Estimates, from a fitted model

Furthermore, Sn$_2$Mo exhibits an ML-estimated Young's modulus of 180 GPa.
Zn(SnH$_3$)$_2$S$_2$, ML-estimated Young's modulus: 23.9 GPa (RT)
In PbTi0.15Sn0.85O3 the ML-estimated elastic modulus is 98 GPa at room temperature.
For comparison, Se$_2$P$_2$O$_3$N has an ML-estimated modulus of elasticity of 28 gigapascals.